ML-HSE06 hybrid DFT predicts that I3 Mn1 Sn1 (Pnma, #62) has an electronic permittivity of 6.30. ML-r2SCAN meta-GGA predicts that C1 K4 O3 S2 (P-6m2, #187) has an electronic permittivity by r2SCAN of 2.57. ML-HSE06 hybrid DFT gives CrSnF7 (P21) an electronic permittivity of 2.37. ML-r2SCAN+U gives NaBO2 (sodium metaborate) (P6_3/m, #176) an electronic permittivity of 2.28. ML-HSE06 hybrid DFT predicts that Ba2 Cd1 O4 (P2_1/c, #14) has an electronic permittivity of 3.75. ML-r2SCAN meta-GGA gives KAl(CO3)(OH)2 (Cmcm) an electronic permittivity of 2.32. ML-HSE06 hybrid DFT gives Cs2 Ni3 S4 (Fddd, #70) an electronic permittivity of 5.14. ML-r2SCAN and r2SCAN+rVV10 gives Cd2SeTe (P3m1) an electronic permittivity of 7.04. ML-r2SCAN meta-GGA predicts that LiScSbIr (F-43m) has an electronic permittivity by r2SCAN of 17.2. ML-HSE06 hybrid DFT gives Ge1 Se3 Si1 (P2_1/c, #14) an electronic permittivity of 7.00. ML-HSE06 hybrid DFT predicts that Br5 In1 Pb2 (I4/mcm, #140) has an electronic permittivity of 5.62. ML-r2SCAN meta-GGA predicts that Ac1 Cl4 Li1 (P2_1/c, #14) has an electronic permittivity of 3.15. ML-r2SCAN meta-GGA predicts that ordered In0.25Ga0.75P3N6 (Imma, #74) has an electronic permittivity by r2SCAN of 4.77. ML-r2SCAN and r2SCAN+rVV10 predicts that Al1 Se3 Si1 (R-3, #148) has an electronic permittivity of 6.91. ML-r2SCANh predicts that O11 Ta2 Ti1 Tl2 W1 (C2/c, #15) has an electronic permittivity of 5.57. ML-r2SCAN+U+rVV10 and HSE06 gives Cl21 Cr2 Fe3 Fr3 Na6 (P-1, #2) an electronic permittivity of 2.88.